Surrogate-model predictions

The first-neighbour pair formed by one C atom in place of a host O atom and Ag at a site normally held by La in rhombohedral LaAlO3 was studied in estimated HSE06, where its complex binding energy, Ag_La(-2) + C_O(+6) → Ag_La–C_O(+4) equals 3.06 eV.
Within surrogate HSE06, the 1NN complex of the Li interstitial with a single Mg atom replacing Ce in fluorite CeO2 is found to have a binding energy of the complex formed via Mg_Ce(-2) + Li_i(+1) → Mg_Ce–Li_i(-1) of 0.92 eV.
Within ML-estimated HSE06, one In atom in place of a host B atom paired with Ti substituting for B at nearest-neighbour distance in BN [F-43m] is found to have a binding energy (positive if they attract) (In_B(0) + Ti_B(-1) → In_B–Ti_B(-1)) of 0.46 eV.
The F interstitial directly beside Al occupying one Mg site in MgO [Fm-3m] was studied in surrogate HSE06, where its binding energy (attraction positive) for Al_Mg(+1) + F_i(-1) → Al_Mg–F_i(0) equals 0.61 eV.
Within ML-estimated HSE06, a single W atom replacing Zr directly beside substitutional Ga on the Zr site in monoclinic ZrO2 is found to have a binding energy (positive if they attract) (Fermi level at the conduction band's bottom) of 0.01 eV.
Within ML-estimated HSE06, a N atom occupying a C site paired with an O_C substitution in diamond (remark: shallow levels aren't counted) is found to have a position of the 0/-1 level above the VBM of 3.42 eV.
An extra, interstitial C atom beside a F_O substitution in ferroelectric orthorhombic HfO2 was studied in ML-HSE06, where its charge-conserving binding energy for F_O(+1) + C_i(+4) → F_O–C_i(+5) equals -0.75 eV.
Within estimated HSE06, the first-neighbour pair formed by an extra Cr atom between lattice sites and substitutional Pt on the Si site in diamond cubic Si (remark: shallow levels aren't counted) is found to have a transition level for +1/0 relative to the VBM of 0.36 eV.
Zr on the Al sublattice in the first coordination shell of the Al-on-N substitution in wurtzite AlN was studied in ML-HSE06, where its binding energy of the -1 complex equals 2.13 eV.
Within ML-predicted HSE06, a single H interstitial in the first coordination shell of Ge occupying one Zn site in zinc-blende ZnS is found to have a binding energy when E_F lies at the conduction band's bottom of 0.54 eV.
Within ML-HSE06, interstitially diffusing As [+5] in crystalline InGaZnO4, with Ga and Zn ordered in rows is found to have a migration barrier of 1.96 eV.
S_O–V_O pair in charge state 0 in SnO (tetragonal) was studied in surrogate r2SCAN, where its migration enthalpy equals 1.96 eV.
The 1NN complex of Li occupying one Ga site with one Cu atom in an interstitial position in wurtzite GaN was studied in ML-predicted HSE06, where its binding energy (positive if they attract) (Li_Ga(-1) + Cu_i(+1) → Li_Ga–Cu_i(0)) equals 2.93 eV.
Within surrogate HSE06, Na occupying one La site in the first coordination shell of Fe at a site normally held by La in hexagonal La2O3 [P-3m1] is found to have a complex binding energy with E_F at mid-gap of 0.16 eV.
Mo substituting for Ga and Ta substituting for Ga side by side in zinc-blende GaAs [F-43m] was studied in ML-estimated HSE06, where its binding energy associated with Mo_Ga(0) + Ta_Ga(0) → Mo_Ga–Ta_Ga(0) equals 0.4 eV.
A nearest-neighbor pair of aluminum on the silicon site and aluminum at a germanium site in SiGe, ordered as zinc blende (the real alloy is random) was studied in ML-estimated HSE06, where its pair binding energy (Al_Ge(-1) + Al_Si(-1) + h⁺ → Al_Ge–Al_Si(-1)) equals -0.17 eV.